Rough figures, taken from calculations and perturbed at random.

Approximate r2SCAN+rVV10 with HSE06 band edges VBM of PtTeSe relative to CdCl$_{2}$ for monolayer cadmium chloride stacked on monolayer PtTeSe (remark: this method failed a lab check: barrier for holes): 3.28 eV.
For reference, the approximate HSE E$_{b}$ for Fermi level at the host's own trapped hole's level (positive = bound) for a complex of a magnesium substitutional on indium and an oxygen vacancy in bixbyite indium oxide (Ia-3, #206) (remark: the host may rearrange around Mg_In(+1)) is about 0.15 eV.
For carbon hopping between interstitial positions in fcc rhodium, the migration barrier in all three dimensions at the approximate r²SCAN level of theory is 1.52 eV.
Within the approximate r2SCAN+rVV10 with HSE06 band edges approximation, the Schottky barrier to the valence band for tetragonal AlInP$_{2}$(100) [zincblende (110)] contacted by tetragonal tin(100) (remark: this method failed a lab check: a barrier's change between two metals on one substrate) takes the value 1.20 eV.
The table lists the approximate r2SCAN with HSE06 band edges Schottky barrier to the valence band for Nb3Ir on SiGe(110) (remark: this method failed its lab check) as 0.3 eV.
The entry for an interstitial Cu atom at the Si$_{0.75}$Ge$_{0.25}$-on-Si(001) interface (0.84×10¹⁴ per cm²) (remark: the alloy is an ordered stand-in) records the approximate r²SCAN bulk-to-interface segregation energy ΔE$_{seg}$ (Si$_{0.75}$Ge$_{0.25}$ bulk reference) as -0.11 eV.
Result for a complex of a phosphorus substitutional on silicon and a silicon vacancy in beta-silicon nitride (P6$_{3}$/m, #176) (remark: the host may rearrange around P_Si–v_Si(0); P_Si–v_Si can rearrange into a lower defect; v_Si can rearrange into a lower defect), approximate HSE level, E$_{b}$ for neutral pair from neutral constituents (positive = bound): 5.67 eV.
The approximate r²SCAN data give the dopant segregation energy (interface minus Si bulk) for B in place of Ge or Si at the interface of Si on Si0.75Ge0.25(001) (0.83×10¹⁴ per cm²) (remark: the alloy is an ordered stand-in) as about -0.1 eV.
Note that the approximate HSE E$_{b}$ for Fermi level at the conduction band minimum (positive = bound) for a complex of a silicon substitutional on gallium and a silicon substitutional on indium in CuAu-I ordered In$_{0.5}$Ga$_{0.5}$As (an ordered alloy) (remark: Si_Ga–Si_In(+2) can rearrange into a lower defect) is -0.4 eV.
When a complex of a nitrogen substitutional on oxygen and a nitrogen substitutional on oxygen in monoclinic zirconia (P2$_{1}$/c, #14) is treated with approximate HSE, the metastable donor level (+1/0) above E$_{v}$ is about 3.0 eV.
This section concerns orthorhombic silicon disulfide (010) contacted by WC-type zirconium monotelluride (10-10) (remark: this method failed a lab check: a barrier's change between two metals on one substrate), whose Schottky barrier to the conduction band in approximate r2SCAN+rVV10 with HSE06 band edges is 1.27 eV.
The approximate r2SCAN+rVV10 number for the W$_{sep}$ of a film of Pt$_{3}$Sn(111) on rock salt-type potassium chloride (001) (remark: this method failed a lab check: a work of adhesion's change between two substrates) is about 1.22 J m-2.
The approximate r²SCAN functional places the ΔE relative to the closest pair (lowest found, q = -1, d = 3.74 Å) for a complex of a boron substitutional on gallium and a carbon substitutional on nitrogen in α-gallium nitride at 0.39 eV.
For Na as an interstitial at the interface of GaP on Si(001) (1.69×10¹⁴ per cm²), approximate r²SCAN gives the dopant segregation energy (interface minus Si bulk) as 0.03 eV.
The approximate r2SCAN+rVV10 with HSE06 band edges functional places the VBM of MgGeP$_{2}$ relative to Ta$_{3}$N$_{5}$ for chalcopyrite magnesium germanium phosphide (100) on an orthorhombic tantalum(V) nitride (110) substrate at 0.43 eV.
